Estimated by a model fitted to DFT

## P6/mmm AlB2 (0001)/P6_3/mmc Mg (0001) junction
ML-predicted r²SCAN+rVV10 results
work of separation: 2.44 J/m²